# Values estimated by a neural network for known or invented materials (not simulated directly)

## C10H7Br5O2 (Cc)
ML-r2SCAN+rVV10 shifted to the HSE06 gap results
direct-transition absorption onset at α = 10 × 10⁴ cm⁻¹: 4.8 eV

## Ba2 Ca3 O5 (P3)
ML-r2SCAN shifted to the HSE06 gap results
direct-transition absorption onset at α = 10 × 10⁴ cm⁻¹: 5.2 eV